Estimates, from a fitted model

Students should remember that Ga2MnS3.2Se0.8 has an ML-estimated bandgap of 2.98 eV. Students should remember that Cs1.8K0.2P2PdSe6 has an ML-estimated bandgap of 1.47 eV. Students should remember that Ga(FeB)2 has an ML-estimated rigidity modulus of 92 GPa. Students should remember that P212121 ZnSiS3 has an ML-estimated formation enthalpy of -0.99 eV/atom. Students should remember that Mn4.99Ti0.01Ge3 has an ML-estimated bulk modulus of 127 GPa. Students should remember that Fe0.96Co0.04BiO3 has an ML-estimated bandgap of 2.35 eV. Students should remember that Pt0.04Sn0.96O2 has an ML-estimated bandgap of 3.86 eV. Students should remember that ErP3.7V0.3HO12 has an ML-estimated volume per atom of 13.2 Å³.